At the ML-DFT-HSE06 level, the rhombohedral CaPdF$_6$(0001) surface (R$\bar{3}$) (from the bulk band edges) shows a CBM depth below vacuum of 6.9 eV.
According to ML-r²SCAN+U, the triclinic Ba$_2$Ti$_2$H$_8$C$_{14}$O$_9$(001) surface (P$\bar{1}$) (from the bulk band edges) has a CBM depth below vacuum of 3.2 eV.
At the ML-r²SCAN+rVV10 level, the tetragonal Ba$_8$SnBi$_5$(110) surface (I$\bar{4}$) (from the bulk band edges) shows a CBM depth below vacuum of 2.6 eV.
At the ML-DFT-HSE06 level, the monoclinic MgAl$_4$O$_7$(110) surface (C2/c) (from the bulk band edges) shows a CBM depth below vacuum of 1.5 eV.
According to ML-r²SCAN+rVV10, the triclinic ordered Sc$_{0.5625}$Al$_{0.375}$Ga$_{0.0625}$N(001) surface (P1) (from the bulk band edges) has a CBM depth below vacuum of 1.4 eV.
According to ML-DFT-r2SCAN, the tetragonal Ag$_2$ZnSiTe$_4$(110) surface (I$\bar{4}$) (from the bulk band edges) has a CBM depth below vacuum of 4.2 eV.
According to ML-DFT-r2SCAN, the monoclinic MgP$_2$O$_6$(11$\bar{2}$) surface (P2$_1$/c) (from the bulk band edges) has a CBM depth below vacuum of 3.1 eV.
According to ML-DFT-HSE06, the triclinic MnGaO$_3$(1$\bar{2}$0) surface (P$\bar{1}$) (from the bulk band edges) has a CBM depth below vacuum of 4.2 eV.
According to ML-DFT-r2SCAN, the (100) surface of Hf2WO4(PO4)2 (Pbcn) (from the bulk band edges) has a CBM depth below vacuum of 4.2 eV.
According to ML-DFT-HSE06, the monoclinic TlAgHgTe$_2$(100) surface (C2/m) (from the bulk band edges) has a CBM depth below vacuum of 3.9 eV.
At the ML-r²SCAN+U level, the monoclinic K$_2$Co$_2$PdO$_6$(31$\bar{1}$) surface (C2/m) (from the bulk band edges) shows a CBM depth below vacuum of 3.0 eV.
According to ML-DFT-r2SCAN, the (311) surface of SrGeV2O8 (C2/m) (from the bulk band edges) has a CBM depth below vacuum of 4.6 eV.
According to ML-r²SCAN+rVV10, the monoclinic BiGaTe(010) surface (Cm) (from the bulk band edges) has a CBM depth below vacuum of 4.0 eV.
At the ML-DFT-r2SCAN level, the cubic La$_3$BiO$_6$(111) surface (I2$_1$3) (from the bulk band edges) shows a CBM depth below vacuum of 1.4 eV.
At the ML-DFT-HSE06 level, a (100) slab of monoclinic Ca$_2$MnLu$_2$Si$_3$O$_{12}$(OH) (P2$_1$/m) (from the bulk band edges) shows a CBM depth below vacuum of 3.2 eV.
According to ML-r²SCAN+rVV10, the hexagonal ordered Ba$_{0.5}$Ca$_{0.5}$As(11$\bar{2}$0) surface (P$\bar{6}$2m) (from the bulk band edges) has a CBM depth below vacuum of 2.2 eV.
At the ML-DFT-HSE06 level, the rhombohedral Ag$_3$NSO$_3$(0001) surface (R3c) (from the bulk band edges) shows a CBM depth below vacuum of 4.1 eV.
According to ML-DFT-r2SCAN, the orthorhombic LuCoO$_3$(211) surface (Pnma) (from the bulk band edges) has a CBM depth below vacuum of 4.7 eV.
At the ML-DFT-HSE06 level, the triclinic RbBiSnS$_4$(11$\bar{1}$) surface (P1) (from the bulk band edges) shows a CBM depth below vacuum of 3.4 eV.
At the ML-r²SCAN+rVV10 level, the rhombohedral BeZnS$_2$(10$\bar{1}$4) surface (R3m) (from the bulk band edges) shows a CBM depth below vacuum of 2.9 eV.
According to ML-DFT-HSE06, the triclinic Rb$_4$ZnSi$_2$O$_7$(001) surface (P$\bar{1}$) (from the bulk band edges) has a CBM depth below vacuum of -0.1 eV.
According to ML-r²SCAN+rVV10, the (001) surface of BaScAgSe3 (Cmcm) (from the bulk band edges) has a CBM depth below vacuum of 3.4 eV.
At the ML-DFT-r2SCAN level, the orthorhombic Lu$_3$Ni$_2$SnO$_6$(010) surface (Imm2) (from the bulk band edges) shows a CBM depth below vacuum of 3.7 eV.
According to ML-DFT-HSE06, a (11$\bar{3}$) slab of monoclinic CuYO(AsO$_4$) (P2$_1$/c) (from the bulk band edges) has a CBM depth below vacuum of 4.1 eV.
According to ML-r²SCAN+rVV10, the triclinic Ca$_2$MnS$_3$(110) surface (P1) (from the bulk band edges) has a CBM depth below vacuum of 2.5 eV.
According to ML-DFT-HSE06, the triclinic C$_{11}$H$_{11}$NO$_3$(112) surface (P$\bar{1}$) (from the bulk band edges) has a CBM depth below vacuum of 3.0 eV.
At the ML-DFT-HSE06 level, the rhombohedral AgBiS$_2$(01$\bar{1}$2) surface (R$\bar{3}$m) (from the bulk band edges) shows a CBM depth below vacuum of 3.9 eV.
According to ML-DFT-HSE06, the orthorhombic K$_2$Se$_5$(001) surface (P2$_1$2$_1$2$_1$) (from the bulk band edges) has a CBM depth below vacuum of 3.2 eV.
According to ML-DFT-HSE06, the (001) surface of AgGaS2 (I-42d) (from the bulk band edges) has a CBM depth below vacuum of 4.4 eV.
At the ML-DFT-HSE06 level, the (100) surface of Ca26ZnF54 (Fm-3m) (from the bulk band edges) shows a CBM depth below vacuum of -0.1 eV.
According to ML-DFT-r2SCAN, the tetragonal In$_2$Ag$_2$SeO$_5$(110) surface (P4$_3$) (from the bulk band edges) has a CBM depth below vacuum of 4.3 eV.
According to ML-DFT-HSE06, the orthorhombic LaRhSe$_3$(101) surface (Pnma) (from the bulk band edges) has a CBM depth below vacuum of 4.4 eV.